{"compound": "thortveitite-structured Sc2Si2O7(110) covered by Ir(001)", "method": "ML-r²SCAN+rVV10 with HSE06 band edges", "n-SBH [eV]": 2.47}
{"compound": "Bi(0001) on MgWO4(−111) (wolframite structure)", "method": "ML-r²SCAN+rVV10 with HSE06 band edges", "n-SBH [eV]": 0.57}